# Surrogate-model predictions

C2H6SeSCl2 in Cm, (010) surface, from the bulk band edges by ML-r²SCAN+rVV10 -> ionisation energy 5.9 eV
a-Si32Sr6.1O45.8N16.1 by ML-r²SCAN+rVV10 (remark: a learned potential made the glass) -> mass density 2.9 g/cm3
ruthenium aluminide (110) coating on titanium monosilicide (110) by ML-r²SCAN+rVV10 (remark: this method failed a lab check) -> W_sep 3.7 J/m2
Sc7GaFe16 in P4122 by ML-r²SCAN -> rigidity modulus 63 GPa